Calculated results with some random noise added

Q: What does approximate HSE06 give for substitutional molybdenum on the tungsten sublattice beside substitutional carbon on the sulfur sublattice in 2H-WS2 [P63/mmc]?
A: The binding energy of the pair in charge state -2 is 0 eV.

Task: estimate the approximate HSE06 result for a Ta_Mo substitution beside a nitrogen atom occupying a sulfur site in 2H-MoS2 [P63/mmc].
Answer: equilibrium binding energy at the valence band's top 0.37 eV

Task: estimate the approximate r2SCAN result for vacancy-assisted N on Ge sites (with V_Ge), q = -1 in Ge [Fd-3m] (diamond-cubic) (remark: At the lowest form or the saddle a carrier is only weakly bound, and spreads over much of the supercell).
Answer: diffusion barrier (in all three dimensions) 2.76 eV

Q: What does approximate HSE06 give for Nb occupying one Hf site as a nearest neighbour of one N atom in place of a host O atom in monoclinic HfO2 [P21/c] (remark: the host may rearrange around N_O–Nb_Hf(+4))?
A: The +5/+4 ionization level above the VBM is 1.1 eV.

Task: estimate the approximate HSE06 result for an empty O lattice site directly beside the Zr-on-La substitution in hexagonal La2O3.
Answer: binding energy (positive if they attract) (Fermi level at the conduction band's bottom) 0.77 eV

Q: What does approximate HSE06 give for Ge on the In sublattice with interstitial H as its nearest neighbour in bixbyite In2O3?
A: The binding energy with the Fermi level at mid-gap is -0.04 eV.

Task: estimate the approximate HSE06 result for substitutional C on the N site directly beside S on the N sublattice in wurtzite AlN.
Answer: binding energy (attraction positive) for C_N(-1) + S_N(+1) → C_N–S_N(0) 0.65 eV

Task: estimate the approximate HSE06 result for Al on B's site next to B on N's site in bulk hexagonal BN.
Answer: +2/+1 level relative to the VBM 1.21 eV